Surrogate-model predictions

{"formula": "polar orthorhombic HfO2", "case": "one Mn atom in an interstitial position as a nearest neighbour of interstitial Ni", "xc": "ML-predicted HSE06", "remark": "shallow levels aren't counted", "transition level for +6/+5 relative to the VBM [eV]": 1.07}